orthorhombic BaNa2S2 in No. 62, (410) surface, from the bulk band edges
functional: ML-DFT-r2SCAN
E_vac − E_VBM: 4.32 eV

Cd2VO3(PO4) in P21, (10-1) surface, from the bulk band edges
functional: ML-DFT-r2SCAN
E_vac − E_VBM: 7.72 eV

monoclinic BaRh4Se8 in No. 12, (111) surface, from the bulk band edges
functional: ML-DFT-HSE06
E_vac − E_VBM: 5.07 eV

Ca4GaNF8 in P21/c, (10-2) surface, from the bulk band edges
functional: ML-DFT-r2SCAN
E_vac − E_VBM: 4.51 eV

ZrRhSb in F-43m, (110) surface, from the bulk band edges
functional: ML-DFT-r2SCAN
E_vac − E_VBM: 4.29 eV

CaO2 in P21/c, (001) surface, from the bulk band edges
functional: ML-DFT-HSE06
E_vac − E_VBM: 5.90 eV

triclinic Mn9(PO4)8 in No. 2, (101) surface, from the bulk band edges
functional: ML-r2SCAN+U
E_vac − E_VBM: 6.54 eV

orthorhombic KLi2P in No. 59, (100) surface, from the bulk band edges
functional: ML-DFT-r2SCAN
E_vac − E_VBM: 2.54 eV

rhombohedral ScGaAsP in No. 160, (10-11) surface, from the bulk band edges
functional: ML-DFT-HSE06
E_vac − E_VBM: 4.58 eV

orthorhombic SrBi2Te4 in No. 63, (010) surface, from the bulk band edges
functional: ML-DFT-HSE06
E_vac − E_VBM: 5.28 eV

monoclinic Sr3Al2Se6 in No. 15, (31-1) surface, from the bulk band edges
functional: ML-DFT-HSE06
E_vac − E_VBM: 5.44 eV

tetragonal BeAl2GeN4 in No. 121, (102) surface, from the bulk band edges
functional: ML-DFT-HSE06
E_vac − E_VBM: 7.01 eV

tetragonal Ba2Sr2MnFeWSbO12 in No. 77, (101) surface, from the bulk band edges
functional: ML-DFT-r2SCAN
E_vac − E_VBM: 3.59 eV

monoclinic C12H8BrFO in No. 9, (130) surface, from the bulk band edges
functional: ML-r2SCAN+rVV10
E_vac − E_VBM: 5.69 eV

triclinic Ta4Se5O5 in No. 1, (100) surface, from the bulk band edges
functional: ML-DFT-r2SCAN
E_vac − E_VBM: 6.09 eV

monoclinic ZnCu(SeO3)2 in No. 15, (100) surface, from the bulk band edges
functional: ML-DFT-HSE06
E_vac − E_VBM: 7.47 eV

Nd2USe5 in Pnma, (001) surface, from the bulk band edges
functional: ML-DFT-r2SCAN
remark: 4f levels left out
E_vac − E_VBM: 5.07 eV

CuTi2O2(AsO4)2 in P21/c, (10-2) surface, from the bulk band edges
functional: ML-DFT-HSE06
E_vac − E_VBM: 8.67 eV

orthorhombic SmBiS3 in No. 62, (210) surface, from the bulk band edges
functional: ML-DFT-HSE06
remark: 4f levels left out
E_vac − E_VBM: 6.01 eV

monoclinic Ba4BeO5 in No. 4, (011) surface, from the bulk band edges
functional: ML-DFT-r2SCAN
E_vac − E_VBM: 3.05 eV

triclinic KLiCa3Zn2As2O11 in No. 2, (010) surface, from the bulk band edges
functional: ML-DFT-r2SCAN
E_vac − E_VBM: 5.90 eV

triclinic Na2LiP7 in No. 2, (010) surface, from the bulk band edges
functional: ML-DFT-r2SCAN
E_vac − E_VBM: 4.41 eV

triclinic Li7Ac7MnNi7OF43 in No. 2, (100) surface, from the bulk band edges
functional: ML-r2SCAN+U
E_vac − E_VBM: 6.29 eV

rhombohedral TlNi2Pd2O7 in No. 146, (2-1-19) surface, from the bulk band edges
functional: ML-r2SCAN+U
E_vac − E_VBM: 5.91 eV

triclinic ordered SrSn0.5Ge0.5S2 in No. 1, (100) surface, from the bulk band edges
functional: ML-DFT-HSE06
E_vac − E_VBM: 4.76 eV

rhombohedral MgPbF6 in No. 148, (01-12) surface, from the bulk band edges
functional: ML-DFT-HSE06
E_vac − E_VBM: 12.06 eV

La2Zn3Cu6Si3Te9Se6 in Fmm2, (010) surface, from the bulk band edges
functional: ML-DFT-HSE06
E_vac − E_VBM: 5.39 eV

tetragonal MnF2 in No. 136, (211) surface, from the bulk band edges
functional: ML-DFT-HSE06
E_vac − E_VBM: 7.32 eV

monoclinic BaSrSiSe4 in No. 11, (10-1) surface, from the bulk band edges
functional: ML-DFT-HSE06
E_vac − E_VBM: 4.66 eV

monoclinic Bi4MnSe7 in No. 8, (100) surface, from the bulk band edges
functional: ML-DFT-HSE06
E_vac − E_VBM: 5.25 eV

orthorhombic Ba3In2WO9 in No. 71, (512) surface, from the bulk band edges
functional: ML-DFT-HSE06
E_vac − E_VBM: 6.33 eV

FeInO3 in P63/mmc, (10-11) surface, from the bulk band edges
functional: ML-r2SCAN+U
E_vac − E_VBM: 5.41 eV